Task: estimate the ML-DFT (r2SCAN) result for amorphous SiO2/HfO2 with an oxide layer of 50% Gd and 50% Nb (remark: a learned potential made the glass; this method failed a lab check; the HfO2 is largely crystalline).
Answer: ΔVth -0.208 V

Task: estimate the ML-DFT (r2SCAN) result for amorphous SiO2/HfO2 with a mixed-oxide dipole layer (50% La, 50% V) (remark: a learned potential made the glass; this method failed a lab check; the HfO2 is largely crystalline).
Answer: ΔVth -0.386 V

Q: What does ML-DFT (r2SCAN) give for amorphous SiO2/HfO2 with a mixed-oxide dipole layer (50% Ge, 50% Ra) (remark: a learned potential made the glass; this method failed a lab check; the HfO2 is largely crystalline)?
A: The ΔVth is -0.783 V.

Task: estimate the ML-DFT (r2SCAN) result for amorphous SiO2/HfO2 with a mixed-oxide dipole layer (75% Be, 25% Hg) (remark: a learned potential made the glass; this method failed a lab check; the HfO2 is largely crystalline).
Answer: ΔVth -0.323 V

Q: What does ML-DFT (r2SCAN) give for amorphous SiO2/HfO2 with a mixed-oxide dipole layer (50% La, 50% Tm) (remark: a learned potential made the glass; this method failed a lab check; the HfO2 is largely crystalline)?
A: The ΔVth is -0.456 V.

Task: estimate the ML-DFT (r2SCAN) result for amorphous SiO2/HfO2 with a mixed-oxide dipole layer (75% U, 25% Cs) (remark: a learned potential made the glass; this method failed a lab check; the HfO2 is largely crystalline).
Answer: ΔVth -0.551 V

Task: estimate the ML-DFT (r2SCAN) result for amorphous SiO2/HfO2 with an oxide layer of 50% P and 50% Rb (remark: a learned potential made the glass; this method failed a lab check; the HfO2 is largely crystalline).
Answer: ΔVth -1.192 V

Q: What does ML-DFT (r2SCAN) give for amorphous SiO2/HfO2 with an oxide layer of 75% Ge and 25% B (remark: a learned potential made the glass; this method failed a lab check; the HfO2 is largely crystalline)?
A: The ΔVth is -0.106 V.

Task: estimate the ML-DFT (r2SCAN) result for amorphous SiO2/HfO2 with a mixed-oxide dipole layer (50% Ag, 50% Yb) (remark: a learned potential made the glass; this method failed a lab check; the HfO2 is largely crystalline).
Answer: ΔVth -0.792 V

Q: What does ML-DFT (r2SCAN) give for amorphous SiO2/HfO2 with an oxide layer of 75% Pr and 25% Sc (remark: a learned potential made the glass; this method failed a lab check; the HfO2 is largely crystalline)?
A: The ΔVth is -0.518 V.

Task: estimate the ML-DFT (r2SCAN) result for amorphous SiO2/HfO2 with a mixed-oxide dipole layer (75% Sn, 25% Ta) (remark: a learned potential made the glass; this method failed a lab check; the HfO2 is largely crystalline).
Answer: ΔVth -0.092 V

Q: What does ML-DFT (r2SCAN) give for amorphous SiO2/HfO2 with an oxide layer of 75% Dy and 25% Pr (remark: a learned potential made the glass; this method failed a lab check; the HfO2 is largely crystalline)?
A: The ΔVth is -0.449 V.

Task: estimate the ML-DFT (r2SCAN) result for the a-SiO2/a-HfO2 heterostructure with a ternary oxide interlayer of 50 cation% Ca and 50 cation% Zr at a cation sheet density of 10.9×10¹⁴ cm⁻² (remark: a learned potential made the glass; this method failed a lab check; the HfO2 is largely crystalline).
Answer: ΔVth -0.494 V

Q: What does ML-DFT (r2SCAN) give for amorphous SiO2/HfO2 with a mixed-oxide dipole layer (75% P, 25% Li) (remark: a learned potential made the glass; this method failed a lab check; the HfO2 is largely crystalline)?
A: The ΔVth is -0.706 V.

Q: What does ML-DFT (r2SCAN) give for amorphous SiO2/HfO2 with an oxide layer of Gd, at 3.6×10¹⁴ cations/cm² (remark: a learned potential made the glass; this method failed a lab check; the HfO2 is largely crystalline)?
A: The ΔVth is -0.446 V.

Task: estimate the ML-DFT (r2SCAN) result for amorphous SiO2/HfO2 with a dipole layer of Ho oxide (10.9×10¹⁴ cations/cm²) (remark: a learned potential made the glass; this method failed a lab check; the HfO2 is largely crystalline).
Answer: ΔVth -0.340 V